Zn₃Cu₂V [P4/mmm] / ML-HSE06 / predicted bandgap: 0.00 eV
Ba₂Rb₂O₃ [R3̄m] / ML-HSE06 / predicted bandgap: 2.75 eV
ScAgKBr₆ [C2] / ML-HSE06 / predicted bandgap: 1.24 eV
Ba2Mg12Si7 [P-6] / ML-HSE06 / predicted bandgap: 0.12 eV
Sr2ZnAsP [P21/m] / ML-HSE06 / predicted bandgap: 1.26 eV
CuPr₄BaK₃TeS₈ [Pmm2] / ML-HSE06 (remark: 4f levels left out) / predicted bandgap: 1.69 eV
Mg₃SSe₂ [I4̄m2] / ML-HSE06 / predicted bandgap: 3.78 eV
HgAgTeBr [Pmma] / ML-HSE06+D3 / predicted bandgap: 1.99 eV